# ML estimates for real and hypothetical materials (not first-principles results)

When TlSm$_{3}$O$_{6}$ [Cmc2$_{1}$, No. 36] is calculated with ML-r²SCAN, the m$_{e}$* is 0.5 m_0.
When K$_{3}$InI$_{4}$ [Cmmm, No. 65] is calculated with ML-r2SCAN+rVV10, the m$_{e}$* is 0.6 m_0.
When C18H16FP [P-1] is calculated with ML-r2SCAN+rVV10, the m$_{e}$* is 6 m_0.
We ran ML-r2SCAN+U on perovskite GdCrO$_{3}$ and found that its m$_{e}$* is 1.7 m_0.
When NaNbO$_{3}$ [Pmn2$_{1}$, No. 31] is calculated with ML-r²SCAN, the m$_{e}$* is 0.7 m_0.
When Pt(SO$_{4}$)$_{2}$ [C2/m, No. 12] is calculated with ML-r2SCAN+U+rVV10, the m$_{e}$* is 2.7 m_0.
When K$_{5}$BrCl$_{4}$ [C2/m, No. 12] is calculated with ML-r2SCAN+rVV10, the m$_{e}$* is 0.4 m_0.
When HoAsO$_{4}$ [I4$_{1}$/a, No. 88] is calculated with ML-r²SCAN, the m$_{e}$* is 0.5 m_0.
When Rb4TeSe [P4/mmm] is calculated with ML-r2SCAN+rVV10, the m$_{e}$* is 0.3 m_0.
When Cu3PSe2S2 [Pc] is calculated with ML-r²SCAN, the m$_{e}$* is 0.4 m_0.
When ZnFeGaO4 [Imma] is calculated with ML-r2SCAN+U, the m$_{e}$* is 4 m_0.
We ran ML-r²SCAN on C6H7BrO4 [P-1] and found that its m$_{e}$* is 6 m_0.
When Ba$_{3}$GaBi$_{3}$ [P6$_{3}$/m, No. 176] is calculated with ML-r2SCAN+rVV10, the m$_{e}$* is 0.5 m_0.
When Zn(NO$_{3}$)$_{2}$·2H$_{2}$O [P2$_{1}$/c, No. 14] is calculated with ML-r2SCAN+rVV10, the m$_{e}$* is 7 m_0.
We ran ML-HSE06 with spin-orbit coupling where it matters on SbGaGe$_{7}$O$_{18}$ [P$\bar{4}$2$_{1}$m, No. 113] and found that its m$_{e}$* is 0.3 m_0.
We ran ML-r2SCAN+rVV10 on C$_{6}$Li$_{4}$N$_{10}$S$_{2}$Zn [C2/c, No. 15] and found that its m$_{e}$* is 4 m_0.
We ran ML-r2SCAN+rVV10 on C14H18Cl2Ti6O6Pd [P-1] and found that its m$_{e}$* is 18 m_0.
We ran ML-r2SCAN+U on Mg$_{2}$Mn(PO$_{4}$)$_{2}$ [P2$_{1}$/c, No. 14] and found that its m$_{e}$* is 0.5 m_0.
When P$_{36}$H$_{36}$Bi$_{2}$Si$_{2}$ [P$\bar{1}$, No. 2] is calculated with ML-r2SCAN+rVV10, the m$_{e}$* is 1.8 m_0.
We ran ML-r2SCAN+U on Ra2YV4InO14 [R-3] and found that its m$_{e}$* is 6 m_0.
We ran ML-r²SCAN on BeTl$_{2}$CdN$_{6}$O$_{12}$ [R3, No. 146] and found that its m$_{e}$* is 6 m_0.
When K3NaMo2SeO7 [P-1] is calculated with ML-r²SCAN, the m$_{e}$* is 8 m_0.
When LiF [R$\bar{3}$, No. 148] is calculated with ML-r2SCAN+rVV10, the m$_{e}$* is 0.8 m_0.
We ran ML-r2SCAN+U on LaCeS2Cl2 [P4mm, No. 99] and found that its m$_{e}$* is 1.0 m_0.